Estimates, from a fitted model

Columns: ML-estimated average atomic volume [Å³]; ML-estimated θ_D [K]; ML-estimated melting point [kelvins]; ML-estimated modulus of elasticity [GPa]
C₂₀H₁₂S₂Se₂N₃.₈Br₀.₂ = 12.08 245 560 14.8
HgB₂H₆SIN = 14.64 172 550 17.5
TaTe₀.₁₁₅₂B₁.₈₀₄₈ = 9.89 575 3000 447
Li₃Cr₂Ta₃S₁₂ (P2₁/c, monoclinic) = 18.40 304 1300 77
Yb₂Si₅O₁₃ = 12.78 491 1800 146
K₂CaSiO₄ (I4̄2m, tetragonal) = 15.52 414 1600 71
AlAgCl₄O₁₂ = 14.66 261 460 30.4
Ag3SbS4 = 23.6 180 910 31.9
K₂PdI₄O₁₂ (P2₁/c, monoclinic) = 16.70 212 700 34.7
As₀.₈₅P₀.₁₅I₃ (R3̄, rhombohedral) = 40.3 108 380 15.4
LiCa₂InS₄ = 21.4 334 1500 73
Sr₂Cr₅Bi₅O₁₇ = 12.52 390 1600 167
NaEuO₂ = 14.39 372 1900 122
LaO3Li3 = 11.16 542 1600 147
RbAl₃Se₈S₂₁ (P6̄2c, hexagonal) = 26.5 184 540 19.3
Cs₂RbVF₆ = 19.61 228 1100 40.3